Estimates, from a fitted model

ML-estimated second-order elastic constant C33 [GPa]
GaPSe4 | 40.1
Sr3GeS5 | 87
NbGe | 299
MgAs | 100
LaSn6 | 91
LaFe10Ta2 | 244
Ca3Zn3Si7O20 | 269
TaAgSe3 | 161
Al1.48Ga0.52O3 | 428
GaSbSe4 | 41.1
TmCo2Si2C | 296
IrLaPd5 | 253
Sc0.58Li0.42 | 53
Rb1.44Mn5Ti3O16 | 169
Ti3P4 | 247
GeMo5B2 | 397